Approximate values from a learned model for known or invented materials:

When interstitial H in YBO3 (space group R3c) is calculated with an ML model of the study of a defect (r2SCAN, against HSE06's band edges) (remark: further charges may be stable), the defect's formation energy in mid-gap, under the growth that favours it is 1.6 eV. When a S-on-Se antisite in Mg13Se7S6 (space group R-3) (at the allowed chemical potentials that minimize its formation energy) is calculated with ML-r2SCAN with HSE06 band edges (remark: further charges may be stable), the formation energy with Fermi level in mid gap is 0.0 eV.